Learned estimates of DFT results for known or invented materials (not calculations):

When amorphous Te0.49Si0.32Se0.19 is calculated with ML-r2SCAN+rVV10 (remark: a learned potential made the glass), the E-modulus is 15 GPa. When La5Te6 [C2/m] is calculated with ML-r2SCAN, quasi-harmonic to first order, the r²SCAN orientation-averaged coefficient of linear thermal expansion at 300 K is 11 ppm/K.